Machine-learning estimates, not calculations

compound  method  remark  separation work [J m-2]
α-V₃S(110)/tetragonal TaMoN(001)  ML-predicted r2SCAN+rVV10  -  3.08
L12 NbIr₃(111)/α-BiNbO₄(010)  ML-predicted r2SCAN+rVV10  this method failed a lab check: work of separation  1.61
trigonal BaZnO₂(10-10)/cubic InSb(110)  ML-predicted r2SCAN+rVV10  -  1.03
L21 Co₂FeAl(110)/cubic SrHg(110)  ML-predicted r2SCAN+rVV10  -  2.17
cubic CdF₂(110)/cubic PbSe(110)  ML-predicted r2SCAN+rVV10  -  0.69
tetragonal PbTiO₃(100)/rhombohedral RbHoSe₂(11-20)  ML-predicted r2SCAN+rVV10  -  0.92
orthorhombic SrSnO₃(010)/cubic InP(110)  ML-predicted r2SCAN+rVV10  -  1.14
Pm-3m TbMg(100) on Fd-3m LiGa(111)  ML-predicted r2SCAN+rVV10  -  1.79
hexagonal Tc(10-11)/cubic VN(100)  ML-predicted r2SCAN+rVV10  -  3.2
cubic MgAg(100)/cubic SrS(100)  ML-predicted r2SCAN+rVV10  this method failed a lab check: work of separation  0.64
fcc Pt(111)/monoclinic LaNbO₄(110)  ML-predicted r2SCAN+rVV10  this method failed a lab check: work of separation  1.05
P4/nmm TaMoN(001) on Pnnm CuSe2(010)  ML-predicted r2SCAN+rVV10  -  1.38
cubic GaAs(100)/monoclinic Ga₂Se₃(010)  ML-predicted r2SCAN+rVV10  -  0.72
hexagonal BaAg₅(11-21)/tetragonal Nb₅Si₃(101)  ML-predicted r2SCAN+rVV10  -  2.55
α-MoGe₂(001)/monoclinic Sc₂Si₂O₇(010)  ML-predicted r2SCAN+rVV10  this method failed a lab check: work of separation  1.32
hexagonal YCu₅(10-10)/cubic Ni₃Ge(100)  ML-predicted r2SCAN+rVV10  -  4